| formula | space group | method | result |
|---|---|---|---|
| trigonal BaGaGeH | P3m1 | ML-r2SCAN meta-GGA | static εr 20.9 |
| K2InGaO4 | P2/m | ML-r2SCAN meta-GGA | modulus of rigidity 59 GPa |
| hexagonal Y3ZnAl3Sn2 | P-62m | ML-r2SCAN meta-GGA | Drude plasma energy ħΩ_p 3.16 eV |
| orthorhombic SrNi5Ge2 | Immm | ML-r2SCAN meta-GGA | Drude plasma energy ħΩ_p 3.48 eV |